Surrogate-model predictions

* monoclinic ScTaO4(110)/cubic Sc4C3(110) interface: surrogate r2SCAN+rVV10 work of separation 2.44 J/m²
* tetragonal CuAl2(101)/tetragonal YSi2(101) interface: surrogate r2SCAN+rVV10 work of separation 1.95 J/m²
* Ru-ended RuSi(111)/Pb(111) interface: surrogate r2SCAN+rVV10 (remark: this method has passed no lab check, and failed one on pairs that react) work of separation 2.02 J/m²
* hexagonal Mo2GaC(10-10)/orthorhombic BaZnOS(110) interface: surrogate r2SCAN+rVV10 (remark: this method failed a lab check: work of separation) work of separation 1.54 J/m²
* tetragonal NbPd3(101)/monoclinic SrBi2O4(100) interface: surrogate r2SCAN+rVV10 (remark: this method failed a lab check: work of separation) work of separation 1.8 J/m²
* cubic VN(100)/orthorhombic Ir2Si(001) interface: surrogate r2SCAN+rVV10 work of separation 1.96 J/m²
* cubic TiC(100)/cubic TmTl(110) interface: surrogate r2SCAN+rVV10 work of separation 2.23 J/m²
* cubic LaPt2(111)/rhombohedral PtCoO2(0001) interface: surrogate r2SCAN+rVV10 work of separation 4.95 J/m²
* tetragonal NbPd3(101)/monoclinic Ir4Si5(001) interface: surrogate r2SCAN+rVV10 work of separation 4.21 J/m²
* rhombohedral PtCoO2(0001)/cubic PbS(110) interface: surrogate r2SCAN+rVV10 (remark: this method failed a lab check: work of separation) work of separation 2.76 J/m²
* ScN(001)/Cr(110) interface: surrogate r2SCAN+rVV10 (remark: this method failed its lab check) work of separation 2.04 J/m²
* cubic Ni(111)/cubic C(100) interface: surrogate r2SCAN+rVV10 (remark: this method failed a lab check: work of separation) work of separation 3.97 J/m²
* orthorhombic PtSi(011)/orthorhombic TaB(111) interface: surrogate r2SCAN+rVV10 work of separation 3.46 J/m²
* monoclinic Ni3Sn4(001)/cubic KBr(100) interface: surrogate r2SCAN+rVV10 (remark: this method failed a lab check: work of separation) work of separation 0.32 J/m²
* cubic MgAg(110)/cubic RuSi(100) interface: surrogate r2SCAN+rVV10 (remark: this method failed a lab check: work of separation) work of separation 2.63 J/m²
* tetragonal Ba2ZnN2(001)/orthorhombic SrCaGe(001) interface: surrogate r2SCAN+rVV10 work of separation 0.97 J/m²